ML-DFT-r2SCAN gives the (111) surface of BaMg3O4 (P21/m) an ionisation energy of 3.96 eV. ML-DFT-HSE06 gives MgSiN2 (Pmc21) an optical permittivity ε_opt of 4.02. ML-r2SCAN+rVV10 gives amorphous Se oxynitride with 77% N (remark: a learned potential made the glass) a Young modulus of 29.1 GPa. ML-r2SCAN+D4 gives the SbAsSe3 (001) surface (No. 62) an ionisation energy of 5.33 eV. ML-DFT-r2SCAN predicts that the RuBiBa2O6 (2-1-12) surface (No. 162) (from the bulk band edges) has an ionisation energy of 3.97 eV. ML-DFT-r2SCAN gives the cubic magnesium silicide (311) surface (from the bulk band edges) an ionisation energy of 3.69 eV. ML-r2SCAN+rVV10 predicts that the Zn2Sn4Zr3 (011) surface (No. 66) has a surface energy of 1.28 J/m2. ML-r2SCAN with HSE06 band edges predicts that substitutional Nb on the Hf site in ordered Hf0.25Zr0.75O2 (No. 1) (remark: further charges may be stable) has an ε(0/+) − Ev of 3.73 eV. ML-r2SCAN+rVV10 with HSE06 band edges gives strontium oxide (100) [Fm-3m] with a tantalum triselenide (001) [P21/m] overlayer, lattice match 2 (remark: this method failed a lab check) a Schottky barrier Φn of 3.97 eV. ML-r2SCAN+rVV10 predicts that amorphous WN (atomic ratio W:N = 2:98, mass density 2.369 g cm⁻³) (remark: a learned potential made the glass) has a Young modulus of 138 GPa. ML-DFT-r2SCAN gives AlNbTaHfSbO11 (No. 102) a total (electronic + ionic) dielectric constant of 26.5. ML-r2SCAN with HSE06 band edges predicts that the interface between lanthanum monogermanide and α-Ga2O3(0001) (remark: this method failed a lab check) has a Schottky barrier Φn of 0.08 eV. ML-DFT-r2SCAN predicts that VRhLa2O6 (No. 14) has a mh* of 4.4 m0. ML-DFT-r2SCAN gives Nb2As4O11 (No. 2) a ΔHf of -1.92 eV per atom. ML-r2SCAN+rVV10 predicts that the interface between iridium(001) and tungsten trioxide (010) (remark: this method failed a lab check) has an ideal work of separation of 0.82 J/m2. ML-r2SCAN+rVV10 with HSE06 band edges gives ML MoSSe (Se side down) on a cobalt disilicide (111) electrode (remark: this method failed a lab check) a Schottky barrier Φn of 1.41 eV.